# Predictions of a model fitted to DFT for real and hypothetical materials

With ML-r2SCAN shifted to the HSE06 gap, we obtain for Sr(AsF6)F in P-1 a direct absorption at 589 nm of 0.0 per μm.

Calculations on SrCaBiTaO6 in R3 with ML-r2SCAN shifted to the HSE06 gap yield a direct absorption at 589 nm of 0.0 per μm.

With ML-r2SCAN+U shifted to the HSE06 gap, we obtain for Sr2TiTaO6 in P-1 a direct absorption at 589 nm of 0.7 per μm.

With ML-r2SCAN shifted to the HSE06 gap, we obtain for Y2SiO5 in C2/c a direct absorption at 589 nm of 0.0 per μm.

With ML-r2SCAN+U shifted to the HSE06 gap, we obtain for Sr3MnTi2O9 in P63mc a direct absorption at 589 nm of 0.0 per μm.

Calculations on Eu2TeCl2 in R-3m with ML-r2SCAN+rVV10 shifted to the HSE06 gap yield a direct absorption at 589 nm of 0.1 per μm.

With ML-r2SCAN shifted to the HSE06 gap, we obtain for NaSbO3 in Pnma a direct absorption at 589 nm of 0.0 per μm.

Calculations on Ac3Gd2Cl5O5 in Pm with ML-r2SCAN+rVV10 shifted to the HSE06 gap yield a direct absorption at 589 nm of 0.0 per μm.

Calculations on KGaSn2O6 in C2/m with ML-r2SCAN shifted to the HSE06 gap yield a direct absorption at 589 nm of 0.0 per μm.

With ML-r2SCAN+rVV10 shifted to the HSE06 gap, we obtain for ordered BeTe0.25S0.75 in Cmmm a direct absorption at 589 nm of 0.0 per μm.

Calculations on MnCl3 in P-1 with ML-r2SCAN+U shifted to the HSE06 gap yield a direct absorption at 589 nm of 3.1 per μm.

With ML-r2SCAN+rVV10 shifted to the HSE06 gap, we obtain for RbCdTlTe in F-43m a direct absorption at 589 nm of 24.8 per μm.